Estimates for ideal, clean interfaces

At the ML-r²SCAN+rVV10 level, P63/mmc Zr3Al3C5(0001) on P-3m1 Ag2BaS2(0001) (remark: this method failed a lab check: work of separation) shows a work of separation of 1.31 J/m^2.

According to ML-r²SCAN+rVV10, the Sb(01-15) (R-3m)/LaGa2(0001) (P6/mmm) interface has a work of separation of 1.94 J/m^2.

At the ML-r²SCAN+rVV10 level, Pb(001) on top of Nb2O5(110) (remark: this method failed a lab check: a work of adhesion's change between two substrates) shows a work of separation of 0.54 J/m^2.

At the ML-r²SCAN+rVV10 level, the WSi2(001) (I4/mmm)/SrMg(111) (Pm-3m) interface shows a work of separation of 2.41 J/m^2.